Q: What does ML-DFT (r2SCAN) give for Lu₄Ta₁₂O₃₅S (P1, No. 1)?
A: The energy spacing of the two uppermost valence bands is 0.097 eV.

Q: What does ML-DFT (r2SCAN) give for Sc2RuSnC (P4/mmm)?
A: The wavelength of the dip in R(λ) is 536 nm.

Task: estimate the ML-r2SCAN+rVV10 shifted to the HSE06 gap result for Ba5Sb2O2 (Ima2).
Answer: birefringence at a wavelength of 589 nm 0.230

Task: estimate the ML-r2SCAN+rVV10 result for the Sc₅Si₃(0001)/ScAl₃N₄(010) [wurtzite (11-20)] interface.
Answer: shortest nearest-neighbor distance across the interface 2.04 Å